Properties predicted by machine learning for known or invented materials.

compound  space group  functional  ΔH_f [eV atom⁻¹]
Ca8InFeSn10  No. 2  ML-DFT-r2SCAN  -0.54
PdCr2(P2O7)2  No. 14  ML-r²SCAN+U  -2.28
NaSrI2Cl  No. 62  ML-DFT-r2SCAN  -2.01
C13H10N2O4  No. 2  ML-r²SCAN+rVV10  -0.18